Properties predicted by machine learning for known or invented materials (not simulated directly):

ML-r²SCAN+rVV10 with HSE06 band edges run on WMoSe4 (space group Cmm2), Yb on W's site, in the growth that favours it most (remark: further charges may be stable) finished: E_f(q = -1, EF = E_VBM) = 3.6 eV
ML-r²SCAN+rVV10 run on FrLiMgTe2 (space group I-4m2) finished: hole eff. mass (ab plane) = 1.3 mₑ